Machine-learning estimates for known or invented materials (not first-principles results)

| crystal | functional | remark | mass density (ρ) [g/cm3] |
|---|---|---|---|
| non-crystalline Ta₀.₄₁Ge₀.₃₄La₀.₂₅O₂.₀₈ | ML-r2SCAN+rVV10 | a learned potential made the glass | 6.33 |
| a-B₂₁Nb₂₉Zr₅₀ | ML-r²SCAN | a learned potential made the glass | 6.81 |
| amorphous Hf74Ta21Zr5 oxide | ML-r2SCAN+rVV10 | a learned potential made the glass | 9.00 |
| non-crystalline Zn₀.₆₁Al₀.₃₄B₀.₀₅O₁.₁₉₅ | ML-r2SCAN+rVV10 | a learned potential made the glass | 4.40 |
| non-crystalline B₀.₅₄Si₀.₂₉Al₀.₁₇O₁.₆₄₅ | ML-r2SCAN+rVV10 | a learned potential made the glass | 2.07 |
| non-crystalline AlHfOxNy (Al:Hf = 91:9, O:N = 93:7) | ML-r2SCAN+rVV10 | a learned potential made the glass | 3.95 |
| non-crystalline Te₈₇W₁₃ | ML-r2SCAN+rVV10 | a learned potential made the glass | 6.02 |
| non-crystalline Nb₀.₈₅Li₀.₁₅O₂.₂ | ML-r2SCAN+rVV10 | a learned potential made the glass | 4.16 |
| amorphous Ga12Bi88 | ML-r2SCAN+rVV10 | a learned potential made the glass | 7.51 |
| amorphous Hf85Y10Cu5 oxide | ML-r2SCAN+rVV10 | a learned potential made the glass | 9.04 |
| non-crystalline P₀.₇₁Ga₀.₂₉O₂.₂₁ | ML-r2SCAN+rVV10 | a learned potential made the glass | 2.90 |
| amorphous In17Ta10Se48Te25 | ML-r2SCAN+rVV10 | a learned potential made the glass | 5.84 |
| non-crystalline As₃₂Ge₃₁Te₃₇ | ML-r2SCAN+rVV10 | a learned potential made the glass | 5.24 |
| non-crystalline Mg₀.₇₁Zr₀.₂₉O₁.₂₉ | ML-r2SCAN+rVV10 | a learned potential made the glass | 3.93 |
| non-crystalline Si₀.₅₁Ti₀.₂₆Ta₀.₂₃O₂.₁₁₅ | ML-r2SCAN+rVV10 | a learned potential made the glass | 3.84 |
| non-crystalline In₀.₅₄Sn₀.₄₁Ga₀.₀₅O₁.₇₁ | ML-r2SCAN+rVV10 | a learned potential made the glass | 6.70 |